Surrogate-model predictions

1. orthorhombic LaRh(001) with a tetragonal CoPt(001) overlayer: surrogate r²SCAN+rVV10 interfacial work of separation 3.46 J/m2
2. cubic CoGa(110) with a D03 LaMg3(100) overlayer: surrogate r²SCAN+rVV10 interfacial work of separation 2.37 J/m2
3. tetragonal CuGaS2(101) with a cubic La2O3(110) overlayer: surrogate r²SCAN+rVV10 interfacial work of separation 1.11 J/m2
4. B2 PrHg(100) with a cubic TbHg(100) overlayer: surrogate r²SCAN+rVV10 interfacial work of separation 2.89 J/m2
5. Fm-3m K2O(111) on Pna21 ZnGeN2(010): surrogate r²SCAN+rVV10 interfacial work of separation 0.58 J/m2
6. tetragonal Ta5Ge3(101) with a hexagonal MoP(0001) overlayer: surrogate r²SCAN+rVV10 interfacial work of separation 4.68 J/m2
7. cubic BP(110) with an orthorhombic Sr2Ta2O7(010) overlayer: surrogate r²SCAN+rVV10 interfacial work of separation 0.39 J/m2
8. orthorhombic MoO3(100) with a hexagonal Co(0001) overlayer: surrogate r²SCAN+rVV10 (remark: this method failed a lab check: work of separation) interfacial work of separation 1.44 J/m2
9. Pm-3m Ni3Si(111) on Pm-3m YAg(100): surrogate r²SCAN+rVV10 interfacial work of separation 3.51 J/m2
10. tetragonal Cu2HgSiTe4(001) with a cubic CuI(100) overlayer: surrogate r²SCAN+rVV10 interfacial work of separation 0.79 J/m2
11. Cmcm BaPd(010) on Pm-3m Sr3BiN(110): surrogate r²SCAN+rVV10 (remark: this method failed a lab check: work of separation) interfacial work of separation 0.65 J/m2
12. orthorhombic perovskite YScO3(100) with an ilmenite-type CaSnO3(10-14) overlayer: surrogate r²SCAN+rVV10 interfacial work of separation 2.31 J/m2